ML-r2SCAN+rVV10 gives amorphous Sn-In-Ga-O (cation ratio Sn:In:Ga = 52:35:13) (remark: a learned potential made the glass) a ΔE$_{f}$ of -1.8 eV atom⁻¹.
ML-r2SCAN+rVV10 predicts that amorphous BHfZrO$_{x}$ (B:Hf:Zr = 56:23:21) (remark: a learned potential made the glass) has a ΔE$_{f}$ of -3.1 eV atom⁻¹.